These calculated values have been blurred a little, so none is exact.

Using approximate HSE06, we find that the energy change on moving the impurity from the main interface site to the Ga site in the first atomic layer of GaN for B replacing Al or Ga at the interface of AlN grown on GaN(0001) (2.85×10¹⁴ per cm²) is 0.04 eV.
With exchange and correlation described by approximate r²SCAN, the energy change on moving the impurity from the main interface site to the Al site in the first atomic layer of Al0.5Ga0.5As for In replacing Al or Ga at the interface of Al0.5Ga0.5As grown on GaAs(001) (1.56×10¹⁴ per cm²) is about 0.0 eV.
For Zn substituting for Al, Ga or In at the In0.5Al0.5P/In0.5Ga0.5P(001) interface (1.55×10¹⁴ per cm²), approximate r²SCAN gives the ΔE vs. main interface site (In site, In0.5Ga0.5P atomic layer 4) as 0.04 eV.
For a system consisting of Cd replacing Ga or In at the interface of In0.25Ga0.75As grown on GaAs(001) (1.56×10¹⁴ per cm²), the approximate r²SCAN relative energy ΔE at the substitutional Ga site in the third atomic layer of GaAs (main interface site taken as zero) is 0.18 eV.
The energy for Al-site substitution in the Al0.25Ga0.75N interior with respect to the main interfacial site that approximate r²SCAN assigns to B replacing Al or Ga at the interface of Al0.25Ga0.75N grown on GaN(0001) (2.85×10¹⁴ per cm²) is -0.06 eV.
Approximate r²SCAN energy difference, interstitial in the Si interior minus principal interface site for interstitial Li at the Ge/Si(110) interface (1.59×10¹⁴ per cm²): about 0.03 eV.
The ΔE (substituting for Si in Si atomic layer 2, relative to the main interface site) that approximate r²SCAN assigns to N replacing Ge or Si at the interface between Ge and the Si(110) substrate (1.59×10¹⁴ per cm²) (remark: another sort of site lies lower) is about 0.1 eV.
Approximate HSE06 | Mg in place of Ge or Si at the interface of Si on Si0.75Ge0.25(001) (1.66×10¹⁴ per cm²) (remark: the alloy is an ordered stand-in) | relative energy (Si site in the 2nd atomic layer of Si0.75Ge0.25 vs. main interface site) | about 0.0 eV
For the sodium interstitial defect at the interface formed by Si0.5Ge0.5 on the (110) face of silicon (1.19×10¹⁴ per cm²) (remark: the alloy is an ordered stand-in), the energy difference, interstitial in the Si interior minus principal interface site expected from approximate HSE06 is 0.3 eV.
Approximate HSE06 | Mn_Ga at the InAs/GaSb(001) interface (1.33×10¹⁴ per cm²) | relative energy (Ga site in the 2nd atomic layer of GaSb vs. main interface site) | about 0.05 eV
Approximate r²SCAN predicts the relative energy for Ga-site substitution in the 5th GaN atomic layer (main interface site taken as zero) for Cd replacing Al or Ga at the interface of Al0.25Ga0.75N grown on GaN(0001) (2.85×10¹⁴ per cm²) to be 0.05 eV.
Checked the approximate HSE06 ΔE vs. main interface site (Si site, Si interior) for Si0.5Ge0.5 on (111) Si with Te substitution for either Ge or Si at the interface (1.95×10¹⁴ per cm²) (remark: the alloy is an ordered stand-in) and got 0.09 eV.
